Estimates, from a fitted model

ML-estimated band gap [eV]:
Tl₀.₉₆K₀.₀₄Cr₅Se₈ | 0.65
Rb₂NaBiCl₆ | 3.19
SnH₅CI₂.₅₉Br₀.₄₁N₂ | 1.66
Cs₂Cd₀.₂Hg₅.₈S₇ | 1.64
Y2GeSe4 | 1.48
CsTaSnS₅ | 1.71
Zn₀.₁Mg₀.₉Ga₂O₄ | 5.33
NiSrGeTe₂S₂ | 0.81